CdCu$_2$SiS$_4$ (001) surface (I$\bar{4}$2m) | ML-r2SCAN meta-GGA | E$_{vac}$ − E$_{VBM}$: 5.11 eV
IrNi$_3$ (010) surface (Pnma) | an ML model of the study of adsorption in HSE06+D4 (starting from r2SCAN's structures) | F adsorption energy (HSE06+D4): -0.68 eV
InTc$_2$V$_3$ (P4/mmm) | ML-r2SCAN meta-GGA | G-modulus: 91 GPa
amorphous aluminum-nitrogen (72 at.% Al and 28 at.% N, density 3.126 g/cm³) | ML-r2SCAN+rVV10 (remark: a learned potential made the glass) | tensile modulus: 245 GPa
Fe$_3$Mn$_2$As$_4$ (210) surface (P4$_2$/m) | ML-r2SCAN meta-GGA | DFT-r2SCAN adsorption energy of atomic oxygen: 0.12 eV
BaLaY3Si3O13 (P21) | ML-HSE06 hybrid DFT | estimated band gap E$_g$: 6.63 eV
film of AuCu$_3$ on 6H-SiC (000$\bar{1}$) | ML-r2SCAN with HSE06 band edges (remark: this method failed a lab check) | electron injection barrier: 1.15 eV
In$_{0.625}$Al$_{0.375}$P/MgS$_{0.875}$Te$_{0.125}$ heterojunction on a (001) GaAs substrate | ML-HSE06+SOC (remark: this method failed a lab check) | ΔE$_v$ (In$_{0.625}$Al$_{0.375}$P relative to MgS$_{0.875}$Te$_{0.125}$): 0.96 eV